| Crystal | Space group | System | Functional | Remark | Result |
|---|---|---|---|---|---|
| O48Pb16TcTi15 | #2 | - | ML-HSEsol | - | estimated E_gap 2.28 eV |
| PbSeS | P31m | - | ML-r2SCAN | - | lattice contribution to the thermal conductivity at 300 K (directional average, single isotope per element, r2SCAN + BTE) 2.47 W/m·K |
| Si0.5625Ge0.4375–Al0.4375Ga0.5625As heterointerface, pseudomorphic on Si(001) | - | - | ML-HSE06 + spin-orbit coupling | this method failed a lab check | conduction band offset (second layer relative to the first layer) 0.27 eV |
| 57.3SiO2–27.4Al2O3–15.3MgO glass (mol%) | - | - | ML-r2SCAN | a learned potential made the glass | estimated gap with tail states 4.39 eV |
| amorphous Si50Sr35Al8Ti7 oxide | - | - | ML-r2SCAN | a learned potential made the glass | estimated gap with tail states 3.55 eV |
| Y3Ga5O12 | Ia-3d | O vacancy, in the growth that favours it most | ML-r2SCAN with HSE06 band edges | further charges may be stable | formation energy with the Fermi level at midgap 0.79 eV |
| Hf2Ir2SnTiZn2 | #99 | - | ML-r2SCAN | - | Drude plasma frequency 1.93 eV |
| Ta(110) on top of Fe2P-structured Pd2Si(11−21) | - | - | ML-r2SCAN+rVV10 | this method failed a lab check | W_sep 4.11 J/m2 |
| InAs0.5P0.5–Si0.1875Ge0.8125 heterointerface, pseudomorphic on InP(110) | - | - | ML-HSE06 + spin-orbit coupling | this method failed a lab check | conduction band offset (second layer relative to the first layer) -0.11 eV |
| anti-Ruddlesden-Popper Ca4P2O(001) with a hexagonal Mo2GaC(0001) overlayer | - | - | ML-r2SCAN+rVV10 with HSE06 band edges | this method failed a lab check | n-type Schottky barrier height 0.00 eV |
| Sn(100) on top of litharge-structured PbO(001) | - | - | ML-r2SCAN+rVV10 | this method failed a lab check | W_sep 0.36 J/m2 |
| Si0.84Zr0.1Ba0.06O0.447N0.995 glass | - | - | ML-r2SCAN with HSE06's shift | a learned potential made the glass; this method failed a lab check | estimated Tauc-plot optical bandgap 3.66 eV |
| amorphous SiO2/HfO2 interface modified by an oxide layer of 75 at.% Sn and 25 at.% P on a cation basis | - | - | ML-r2SCAN | a learned potential made the glass; this method failed a lab check; the HfO2 is largely crystalline | threshold-voltage change (ΔVTH) -0.159 V |
| Co3Li3O16Ti6 | #4 | (100)-oriented surface | ML-r2SCAN | - | ionization energy 3.53 eV |
| β-Al0.25Ga1.75O3–β-Al1.25In0.25Ga0.5O3 heterointerface, pseudomorphic on β-Al1.25Ga0.75O3(010) | - | - | an ML model of a dielectric-dependent hybrid + spin-orbit coupling | this method failed a lab check | valence band offset (first layer relative to the second layer) 0.17 eV |
| ordered Rb0.5Li0.5O | #12 | - | ML-HSE06 | - | estimated E_gap 4.32 eV |
| CdSb2O6 | P312 | - | ML-r2SCAN | - | mh* 4.5 m₀ |
| CsPrS2 | R-3m | (10-14) surface | ML-r2SCAN+rVV10 | - | specific surface energy 0.46 J/m2 |
| Bi3GeTe4Y8 | #166 | - | ML-r2SCAN+rVV10 | - | Drude plasma frequency 3.82 eV |
| Pt(001) on LaGaO3(120) (orthorhombic perovskite structure) | - | - | ML-r2SCAN+rVV10 | this method failed a lab check | W_sep 1.54 J/m2 |
| C4H5DyN2O7S | #14 | (10-1)-oriented surface | ML-r2SCAN | - | specific surface energy 0.37 J/m2 |
| AgGeMgPd | #216 | (100)-oriented surface | ML-r2SCAN | - | specific surface energy 0.90 J/m2 |
| β-bismuth tantalate | - | - | ML-r2SCAN | - | high-frequency dielectric constant 5.54 |
| CaMo3O12Pd | #148 | (0001)-oriented surface | ML-r2SCAN | - | ionization energy 8.25 eV |
| 22.1In2O3–20.7Ga2O3–37.1SnO2–20ZnO glass (mol%) | - | - | ML-r2SCAN+rVV10 | a learned potential made the glass | ρ 6.25 g/cm3 |
| two-layer RhRuTe4 slab | - | - | ML-r2SCAN+rVV10 | this method failed a lab check | work of separation W_sep 0.752 J/m2 |
| As64Se28Te8 glass | - | - | ML-r2SCAN | a learned potential made the glass | dielectric constant κ (static) 14.5 |
| C10H11NO2 | #2 | - | ML-r2SCAN | - | lattice contribution to the thermal conductivity at 300 K (directional average, single isotope per element, r2SCAN + BTE) 1.73 W/m·K |
| P63/mmc RhTe(10-11) on Fm-3m PbS(100) | - | - | ML-r2SCAN+rVV10 with HSE06 band edges | this method failed a lab check | n-type Schottky barrier height 0.04 eV |
| P3S4SeY8 | #166 | - | ML-r2SCAN | - | formation enthalpy -2.17 eV per atom |
| β-Al0.75Ga1.25O3–β-Al0.75In0.5Ga0.75O3 heterointerface, pseudomorphic on β-Al0.75Ga1.25O3(−201) | - | - | an ML model of a dielectric-dependent hybrid + spin-orbit coupling | this method failed a lab check | valence band offset (first layer relative to the second layer) -0.49 eV |
| CdLu2O4 | #62 | - | ML-r2SCAN | - | static εr 24.8 |